K₃ScO(CO₃)(O₂)₂ (Cm), temp. 300 K by ML-r2SCAN -> κ_lat 1.08 W/(m K)
TlSbSe2 (R-3m), at 300 K by ML-r²SCAN+rVV10 -> κ_lat 0.95 W/(m K)
CsSnH (P2₁/m), temp. 300 K by ML-r²SCAN+rVV10 -> κ_lat 1.55 W/(m K)
Gd₂HfZrO₇ (P-1), temp. 300 K by ML-r2SCAN -> κ_lat 2.70 W/(m K)
Hg₂P₃I (C2/c), temp. 300 K by ML-r2SCAN -> κ_lat 1.68 W/(m K)
Sr₃Sc₂Sn₃BiSbO₁₆ (P-1), temp. 300 K by ML-r2SCAN -> κ_lat 2.32 W/(m K)
Ca₆BiFe(LaO₃)₆ (R-3), temp. 300 K by ML-r²SCAN+U -> κ_lat 2.02 W/(m K)
Sb₃SiN₄F (Pnma), temp. 300 K by ML-r2SCAN -> κ_lat 3.30 W/(m K)
Nb₂Te₉ (P-1), temp. 300 K by ML-r2SCAN -> κ_lat 1.01 W/(m K)
CsLaO₂ (C2/c), temp. 300 K by ML-r2SCAN -> κ_lat 2.17 W/(m K)
Cs₂Se₃ (Cmc2₁), temp. 300 K by ML-r²SCAN+rVV10 -> κ_lat 0.52 W/(m K)
BaGa₄Nb₂O₁₂ (I4/m), temp. 300 K by ML-r2SCAN -> κ_lat 3.58 W/(m K)
Cu₃As₄O₆F₆ (I23), temp. 300 K by ML-r²SCAN+U -> κ_lat 0.96 W/(m K)
InYGa₂O₆ (P2₁), temp. 300 K by ML-r2SCAN -> κ_lat 5.5 W/(m K)
Ca₃NF₃ (Pm-3m), temp. 300 K by ML-r2SCAN -> κ_lat 11.2 W/(m K)
MgCr₂O₄ (Cmcm), temp. 300 K by ML-r²SCAN+U -> κ_lat 12.2 W/(m K)
ordered SnTe₀.₅S₀.₅ (I-42d), temp. 300 K by ML-r²SCAN+rVV10 -> κ_lat 0.94 W/(m K)
CaMgB₁₄ (Imma), temp. 300 K by ML-r2SCAN -> κ_lat 29.4 W/(m K)
Ba3GeS5 (P4/ncc), at 300 K by ML-r2SCAN -> κ_lat 0.90 W/(m K)
Sc₂OS₂ (C2/m), temp. 300 K by ML-r2SCAN -> κ_lat 7.9 W/(m K)
SrY₂O₄ (Cmcm), temp. 300 K by ML-r2SCAN -> κ_lat 8.2 W/(m K)
CaBe3O4 (P312), at 300 K by ML-r2SCAN -> κ_lat 12.4 W/(m K)
GeZr₂O₆ (Cc), temp. 300 K by ML-r2SCAN -> κ_lat 4.1 W/(m K)
Mg₈SbN₇ (I4/m), temp. 300 K by ML-r²SCAN+rVV10 -> κ_lat 6.9 W/(m K)